# Estimates from a network trained on simulations for known or invented materials (not calculations)

## BaFe₂Ge₂O₈ in C2/c, no. 15, Ge antisite on the Fe site, defect formation energy minimized over growth conditions
ML-r2SCAN with HSE06 band edges results
remark: further charges may be stable
formation energy with Fermi level in mid gap: 0.19 eV

## Co₂Ge₃S₈ in P222₁, no. 17, native Ge interstitial, defect formation energy minimized over growth conditions
ML-r2SCAN with HSE06 band edges results
remark: further charges may be stable
formation energy with Fermi level in mid gap: 1.95 eV

## tin(IV) sulfide in Fd3̄m, no. 227, interstitial H
an ML model of the study of a defect (r2SCAN, against HSE06's band edges) results
remark: further charges may be stable
defect's formation energy in mid-gap, under the growth that favours it: 0.44 eV

## CoAuS₂ in P2/c, no. 13, Au antisite on the Co site, defect formation energy minimized over growth conditions
ML-r2SCAN+rVV10 with HSE06 band edges results
remark: further charges may be stable
formation energy with Fermi level in mid gap: 1.68 eV

## InSbO4 in P21/c, Ir on O's site, in the growth that favours it most
ML-r2SCAN with HSE06 band edges results
remark: further charges may be stable
formation energy with Fermi level in mid gap: 2.55 eV

## GeSiS3 in P21/c, interstitial H, in the growth that favours it most
ML-r2SCAN+rVV10 with HSE06 band edges results
remark: further charges may be stable
formation energy with Fermi level in mid gap: 1.50 eV

## GaGeO₃ in P3̄1m, no. 162, O vacancy, defect formation energy minimized over growth conditions
ML-r2SCAN with HSE06 band edges results
remark: further charges may be stable
formation energy with Fermi level in mid gap: 1.42 eV

## CaMg₄PbSe₄S₂ in P4̄3m, no. 215, Ca antisite on the Mg site, defect formation energy minimized over growth conditions
ML-r2SCAN+rVV10 with HSE06 band edges results
remark: further charges may be stable
formation energy with Fermi level in mid gap: 0.24 eV

## GaAs in F-43m, interstitial Ga, in the growth that favours it most
ML-r2SCAN with HSE06 band edges results
remark: further charges may be stable
formation energy with Fermi level in mid gap: 2.70 eV

## SrThCu2B2S7 in P21, Cu on Th's site, in the growth that favours it most
ML-r2SCAN+rVV10 with HSE06 band edges results
remark: further charges may be stable
formation energy with Fermi level in mid gap: 0.95 eV

## Pb3NdAlTi3O12 in R3c, Sb on Ti's site
an ML model of the study of a defect (r2SCAN, against HSE06's band edges) results
remark: further charges may be stable
defect's formation energy in mid-gap, under the growth that favours it: 0.39 eV

## ZrSnO₄ in Cmmm, no. 65, Te atom occupying a Sn lattice site
an ML model of the study of a defect (r2SCAN, against HSE06's band edges, with one trapped carrier's self-interaction removed) results
remark: further charges may be stable
defect's formation energy in mid-gap, under the growth that favours it: 0.00 eV

## Sr₂Ag₃US₆ in C2/m, no. 12, native Ag interstitial, defect formation energy minimized over growth conditions
ML-r2SCAN with HSE06 band edges results
remark: further charges may be stable
formation energy with Fermi level in mid gap: 0.42 eV

## yttrium scandate in Pnma, no. 62, Mg atom occupying an Y lattice site, defect formation energy minimized over growth conditions
ML-r2SCAN with HSE06 band edges results
remark: further charges may be stable
formation energy with Fermi level in mid gap: -0.21 eV

## Bi₁₀Mo₃O₂₄ in C2, no. 5, N atom occupying an O lattice site, defect formation energy minimized over growth conditions
ML-r2SCAN with HSE06 band edges results
remark: further charges may be stable
formation energy with Fermi level in mid gap: 2.49 eV

## MgIn₂Pb₂S₆ in C2/c, no. 15, S antisite on the In site, defect formation energy minimized over growth conditions
ML-r2SCAN+rVV10 with HSE06 band edges results
remark: further charges may be stable
formation energy with Fermi level in mid gap: 1.47 eV

## Rb10Te4S in I4/m, S on Rb's site, in the growth that favours it most
ML-r2SCAN+rVV10 with HSE06 band edges results
remark: further charges may be stable
formation energy with Fermi level in mid gap: 1.71 eV

## BaAsTe₃ in P2₁/c, no. 14, Te vacancy, defect formation energy minimized over growth conditions
ML-r2SCAN+rVV10 with HSE06 band edges results
remark: further charges may be stable
formation energy with Fermi level in mid gap: 0.52 eV

## lanthanum gallate in R3̄c, no. 167, C atom occupying an O lattice site, defect formation energy minimized over growth conditions
ML-r2SCAN with HSE06 band edges results
remark: further charges may be stable
formation energy with Fermi level in mid gap: 4.48 eV

## Sr₃Y₂O₆ in I4/mmm, no. 139, native Sr interstitial, defect formation energy minimized over growth conditions
ML-r2SCAN with HSE06 band edges results
remark: further charges may be stable
formation energy with Fermi level in mid gap: -0.90 eV

## YAl3(BO3)4 in R32, Mg on Y's site, in the growth that favours it most
ML-r2SCAN with HSE06 band edges results
remark: further charges may be stable
formation energy with Fermi level in mid gap: -0.59 eV

## La3BiS6 in Pmn21, Sn on Bi's site
an ML model of the study of a defect (r2SCAN, against HSE06's band edges) results
remark: further charges may be stable
defect's formation energy in mid-gap, under the growth that favours it: 0.32 eV

## Ag₂CdSnSe₂S₂ in C2, no. 5, N atom occupying a Sn lattice site
an ML model of the study of a defect (r2SCAN+rVV10, against HSE06's band edges) results
remark: further charges may be stable
defect's formation energy in mid-gap, under the growth that favours it: 3.83 eV

## Cd2SiO4 in I4/mmm, Cd vacancy, in the growth that favours it most
ML-r2SCAN with HSE06 band edges results
remark: further charges may be stable
formation energy with Fermi level in mid gap: 2.21 eV